Please note that all values here are machine-learned estimates of the indicated method's results, not actual calculations or measurements. Some random noise has been added.

Note on a single Al interstitial held at the vacancy-dopant cluster BV in diamond-cubic germanium (remark: all defects neutral): incremental interstitial binding energy with surrogate HSE06 is 5.9 eV.
For reference, the surrogate r²SCAN dopant segregation energy (positive if the dopant prefers the semiconductor interior to every interface site) for an extra Li atom between lattice sites at the buried interface of NbPd3-covered germanium(100) (remark: an idealized interface) is -0.9 eV.
The relaxed separation work (lower of the values for leaving the impurity on the film or on the substrate) that surrogate r²SCAN assigns to the gold(001)/ditungsten carbide (101) boundary decorated with 10.6 Al atoms per square nanometre (remark: not checked against measurements) is 2.9 J/m^2.
As for iridium(111) on osmium diboride (210) with C at a coverage of 1/3 ML trapped beneath the film (remark: this method has passed no lab check, and failed one on pairs that react), the relaxed adhesion energy (work per area to split the interface, minimized over which surface keeps the impurity) with surrogate r²SCAN+rVV10 comes out at about 3.12 J/m^2.
For nickel monoaluminide (110) deposited over 13.5 atoms/nm² of O on Ta-terminated ditantalum boride (001) (remark: this method has passed no lab check, and failed one on pairs that react), we find the surrogate r²SCAN+rVV10 relaxed adhesion energy (work per area to split the interface, minimized over which surface keeps the impurity) to be 1.35 J/m^2.
